Output of a DFT surrogate for real and hypothetical materials (not simulated directly).

## orthorhombic ScBe4CoCu3O10 (space group Fmm2)
ML-r2SCAN+U and HSE06 results
strongest infrared line: 699 cm-1

## monoclinic La4MoBr5 (space group C2/m)
ML-r2SCAN+rVV10 results
wavelength (dip in reflectance): 478 nm

## Zn3Mn2Si (space group P4/mmm)
ML-r²SCAN results
magnetisation: 0.01 T

## Pnma GeS(100)/R-3m As(0001) stack, fit 2
ML-r2SCAN+rVV10 results
shortest distance across: 3.4 Å